Estimates, from a fitted model

ML-estimated bulk modulus [GPa]
Fe5La: 93
Pt3N: 240
InRb3As2: 18.2
NaAg3Rh2O6: 110
Mn2HgO5: 135
SiSnS4: 20.3
EuSm2Tb6S13: 80
RbEuCo4As4: 46.9
SbVOI7.92Br0.08 (Pnma, orthorhombic): 10.3
CrSeCl: 22.6
NiTi2La (Cmcm, orthorhombic): 74
K2SCl6 (Fm-3m, cubic): 17.1
BiPrS3 (C2/m, monoclinic): 60
O3C: 7.4
CuCs6O4: 26.3
MgN6: 32.8
Cd2Dy: 62
SrBi2(SiSe4)2: 34.0
NO5P (P-1, triclinic): 23.0
In4CdS7: 70
PdSn5Ce: 71
MnTeO4: 123
P2S8Sr3: 38.4
Ag0.94Cs0.06ReO4 (I41/a, tetragonal): 41.5